Wherever a method is named below, the value is a machine-learned estimate of what it would give, not a calculation or measurement. Some random noise has been added.

The entry for the Hf–Mn complex (Hf_i–Mn_i) in CuAu-I ordered In0.5Ga0.5As (#115, modeled as an ordered alloy) records the ML-estimated HSE06 pair binding energy (neutral pair from neutral constituents, isolated defects minus complex) as about 1.5 eV.
As for Sb on Al's site next to interstitial vanadium in wurtzite AlN (P63mc), the binding energy (neutral defects, positive means attraction) with ML-estimated HSE06 comes out at 0.4 eV.
ML-estimated HSE06 predicts the pairing energy (neutral pair from neutral constituents, energy released on pairing) for C-site S next to a Fe interstitial defect in 4H-SiC (P63mc) to be about 1.2 eV.
The ML-estimated HSE06 value of the binding energy (positive if bound) for neutral defects for the (Ga_Si–Mn_i) defect complex in zirconium(IV) silicate (I4_1/amd) is 5.4 eV.
Here the pairing energy (positive = bound) for neutral defects for a Te–F defect pair (Te_C–F_i) in 4H-SiC (P63mc, no. 186) is given by ML-estimated HSE06 as about 2.4 eV.
In this work, the binding energy (positive if they attract) (between neutral defects) for a Si–vacancy defect pair (Si_O–v_O) in α-SnO (#129) at the ML-estimated HSE06 level is 1.3 eV.
ML-estimated HSE06 | the chromium–bromine complex (Crᵢ–Br_Se) in ZnSe | pairing energy (positive = bound) for neutral pair from neutral constituents | 0.6 eV
Property: binding energy (positive if they attract) (between neutral defects); system: interstitial Cl next to interstitial Cl in zinc-blende AlAs (F-43m); ML-estimated HSE06 value: about 1.4 eV.
For a cadmium dopant on an aluminum site complexed with a nitrogen dopant on an oxygen site (CdAl–NO) in corundum (Al2O3), ML-estimated HSE06 gives the E_bind for neutral defects (positive = bound) as 0.16 eV.
Within the ML-estimated HSE06 approximation, the pairing energy (neutral pair from neutral constituents, positive means attraction) for an O vacancy paired with Ga replacing Si in Si2N2O (Cmc21) takes the value 3.42 eV.
For interstitial Hf next to interstitial Ta in 4H-SiC (P63mc), ML-estimated HSE06 gives the association energy (neutral pair from neutral constituents, energy cost of separating the pair) as 2.6 eV.
With the ML-estimated HSE06 functional, the pairing energy (isolated neutral defects minus neutral pair, positive if bound) for the first-neighbour pair formed by a single W atom replacing Te and one P atom in place of a host Te atom in ML MoTe2 works out to about 1.44 eV.
According to ML-estimated HSE06, the E_bind (neutral defects, isolated defects minus complex) for Zr on W's site next to interstitial Fe in 2H-WSe2 (P63/mmc) equals 1.3 eV.
For the binding energy (separated minus paired, all defects neutral) for ML WSe2 with one Sb atom in place of a host Se atom sitting right next to substitutional As on the Se site, the ML-estimated HSE06 value is 0.7 eV.
Going by ML-estimated HSE06, the Eb (neutral defects, isolated defects minus complex) for Se on F's site next to interstitial Au in CaF2 (Fm-3m) should be about 1.6 eV.
ML-estimated HSE06 | Ge on In's site next to interstitial Ti in InGaZnO4 (P2/m, an ordered alloy) | binding energy (positive if they attract) (between neutral defects) | about 1.30 eV
